Task: estimate the ML-r²SCAN result for amorphous SiO2/HfO2 with an oxide layer of 75% Na and 25% Al (remark: a learned potential made the glass; this method failed a lab check; the HfO2 is largely crystalline).
Answer: threshold voltage shift -1.206 V

Q: What does ML-r²SCAN+rVV10 with HSE06 band edges give for the trigonal AgScSe2(10-12)/rhombohedral Al2O3(0001) heterojunction, fit 2?
A: The VBM of AgScSe2 relative to Al2O3 is 3.11 eV.

Task: estimate the ML-r²SCAN result for melt-quenched amorphous SiC0.638N0.086 (density 2.448 g/cm³) (remark: a learned potential made the glass).
Answer: static dielectric constant 14.0

Task: estimate the ML-r²SCAN result for HfZrNb2Mo2S6 [R3m].
Answer: bulk modulus 150 GPa

Task: estimate the ML-r²SCAN result for a (01-12) slab of Co2InRu [R-3m].
Answer: E_vac − E_F 4.49 eV

Task: estimate the ML-r²SCAN+rVV10 result for a (021) slab of Ba3Si5 [Cmcm].
Answer: specific surface energy 0.67 J/m^2

Task: estimate the ML-r²SCAN with HSE06's shift result for melt-quenched amorphous GaGeTe (atomic ratio Ga:Ge:Te = 13:9:78) (remark: a learned potential made the glass; this method failed a lab check).
Answer: estimated Tauc gap 0.63 eV

Q: What does ML-r²SCAN and r²SCAN+rVV10 give for Br3GaTl [I4/mmm]?
A: The electronic part of the relative permittivity (ε_el) is 4.20.

Task: estimate the ML-HSE06 result for FrTe3YZn [Cmcm].
Answer: estimated electronic band gap 2.10 eV

Q: What does ML-r²SCAN+rVV10 with HSE06 band edges give for Cd(0001) on NaF(110) (rock salt structure)?
A: The E_c − E_F at the interface is 3.22 eV.

Task: estimate the ML-r²SCAN with hybrid band edges result for amorphous As0.7Ca0.3O2.05 on SiGe (remark: a learned potential made the glass; this method failed a lab check).
Answer: electron tunneling barrier 1.29 eV

Q: What does ML-r²SCAN+rVV10 with HSE06 band edges give for K(110)/SnO2(110) (rutile type)?
A: The E_c − E_F at the interface is -0.73 eV.

Task: estimate the ML-r²SCAN result for amorphous Zr68Si21B11 (remark: a learned potential made the glass).
Answer: formation energy relative to the pure elements -0.40 eV per atom

Task: estimate the ML-HSE06 result for Br2CsGaO [Pbcm].
Answer: estimated electronic band gap 4.91 eV

Q: What does ML-r²SCAN give for Mn3Mg deposited on a-ZrO2 (remark: a learned potential made the glass)?
A: The unrelaxed work of adhesion is 2.19 J/m^2.

Q: What does ML-r²SCAN give for Er5Ga3 on c-BN(001)?
A: The γ_int is 2.40 J/m^2.

Q: What does ML-r²SCAN+rVV10 give for neutral Vac_Cu in CuMg2Te4V [I-42m] (μ_Cu at the Cu-rich limit)?
A: The formation energy is 0.56 eV.

Q: What does ML-r²SCAN give for Co2Nb7OP14 [C2/m]?
A: The E_form is -0.80 eV per atom.

Task: estimate the ML-HSE06 result for a (10-1) slab of Bi3DySe12Te4V4 [P-1] (from the bulk band edges) (remark: 4f levels left out).
Answer: ionization potential (IP) 5.68 eV

Q: What does ML-HSE06 give for Li3P3Pd [C2/m]?
A: The estimated electronic band gap is 0.00 eV.

Q: What does an ML model of a dielectric-dependent hybrid with spin–orbit coupling give for the CaZrxTi1−xO3 (x = 0.25)/Ba0.5Ca0.5Sn0.75Ti0.25O3 interface, (001) orientation, at the in-plane lattice constant of La0.5Bi0.5ScO3 (remark: this method failed a lab check)?
A: The CBM of Ba0.5Ca0.5Sn0.75Ti0.25O3 relative to CaZr0.25Ti0.75O3 is 0.50 eV.

Q: What does ML-r²SCAN give for a ScNiSi/Ge(100) Schottky contact?
A: The γ_int is 0.57 J/m^2.

Task: estimate the ML model of a dielectric-dependent hybrid with spin–orbit coupling result for the β-(InxGa1−x)2O3 (x = 0.125)/β-Al1.25In0.25Ga0.5O3 interface, (010) orientation, at the in-plane lattice constant of β-Al0.25Ga1.75O3 (remark: this method failed a lab check).
Answer: VBM of β-In0.25Ga1.75O3 relative to β-Al1.25In0.25Ga0.5O3 0.11 eV

Q: What does ML-r²SCAN+rVV10 with HSE06 band edges give for the MoTe2 monolayer/TiS2 interface (remark: this method failed a lab check)?
A: The E_c − E_F at the interface is 1.42 eV.